RuInGa2 (space group P-421m), (201) surface by an ML model of the study of adsorption in HSE06 (starting from r²SCAN's structures) -> sulfur adsorption energy calculated with the HSE06 hybrid functional -1.3 eV
Fe3O5 (space group C2/c) by ML-r²SCAN+U -> shear modulus G 69 GPa
P63/mmc Ho(10-10) on F-43m AlAs(110) by ML-r²SCAN+rVV10 with HSE06 band edges (remark: this method failed a lab check; 4f levels left out) -> electron injection barrier 0.7 eV
(20-1) RbK5Te3 surface (space group C2/c) by ML-r²SCAN+rVV10 -> specific surface energy 0.2 J m-2